# Approximate values from a learned model for known or invented materials

When Mn3In2 in #62 is calculated with ML-r²SCAN, the relative change in magnetic moment per unit volumetric strain, (dM/M)/(dV/V) is 0.63.
We ran ML-r²SCAN on TiCoCuSn in F-43m and found that its relative change in magnetic moment per unit volumetric strain, (dM/M)/(dV/V) is 2.59.
When Co3Ni in #221 is calculated with ML-r²SCAN, the relative change in magnetic moment per unit volumetric strain, (dM/M)/(dV/V) is 0.44.
When Hf2CuRhRe2Al2 in #115 is calculated with ML-r²SCAN, the relative change in magnetic moment per unit volumetric strain, (dM/M)/(dV/V) is 5.20.
We ran ML-r²SCAN on HoMnCoBPt in I4/mmm (remark: 4f moments left out) and found that its relative change in magnetic moment per unit volumetric strain, (dM/M)/(dV/V) is 0.99.
We ran ML-r²SCAN on CoPd3 in Pmmm and found that its relative change in magnetic moment per unit volumetric strain, (dM/M)/(dV/V) is 0.17.
We ran ML-r²SCAN on Ru2YIn in #225 and found that its relative change in magnetic moment per unit volumetric strain, (dM/M)/(dV/V) is 5.59.
We ran ML-r2SCAN+U on LiSr7Cu16O24 in Pmm2 and found that its relative change in magnetic moment per unit volumetric strain, (dM/M)/(dV/V) is 0.16.
We ran ML-r²SCAN on Fe4GaIn3 in Pmmm and found that its relative change in magnetic moment per unit volumetric strain, (dM/M)/(dV/V) is 0.64.
We ran ML-r²SCAN on La5MgIr3O16 in #2 and found that its relative change in magnetic moment per unit volumetric strain, (dM/M)/(dV/V) is 0.23.
When RbMg4Cu6O15 in Im-3m is calculated with ML-r2SCAN+U, the relative change in magnetic moment per unit volumetric strain, (dM/M)/(dV/V) is 0.58.
We ran ML-r2SCAN+U on Mn2GaCr3O8 in #166 and found that its relative change in magnetic moment per unit volumetric strain, (dM/M)/(dV/V) is 0.17.